{"formula": "Na(110) on CdF2(110) (fluorite structure)", "xc": "ML-r2SCAN+rVV10", "remark": "this method failed a lab check", "separation work [J m-2]": 1.64}
{"formula": "Cu3Au(111)/orthorhombic perovskite-type sodium tantalate (001) interface", "xc": "ML-r2SCAN+rVV10", "remark": "this method failed a lab check", "separation work [J m-2]": 0.75}
{"formula": "aluminum(111)/Al-terminated 211 MAX-type Ti2AlC(0001) interface", "xc": "ML-r2SCAN+rVV10", "remark": "this method failed a lab check", "separation work [J m-2]": 2.10}
{"formula": "Re(0001) on CoSi(110) (FeSi structure)", "xc": "ML-r2SCAN+rVV10", "remark": "this method failed a lab check", "separation work [J m-2]": 4.19}
{"formula": "niobium(110)/ilmenite-type zinc metatitanate (0001) interface", "xc": "ML-r2SCAN+rVV10", "remark": "this method failed a lab check", "separation work [J m-2]": 2.02}
{"formula": "osmium(0001)/zircon-type hafnium silicate (101) interface", "xc": "ML-r2SCAN+rVV10", "remark": "this method failed a lab check", "separation work [J m-2]": 1.25}
{"formula": "In(101) on Ti-ended TiB2(0001) (aluminium diboride structure)", "xc": "ML-r2SCAN+rVV10", "remark": "this method failed a lab check", "separation work [J m-2]": 3.25}
{"formula": "copper(111)/zirconia(001) (baddeleyite type) interface", "xc": "ML-r2SCAN+rVV10", "remark": "this method failed a lab check", "separation work [J m-2]": 1.07}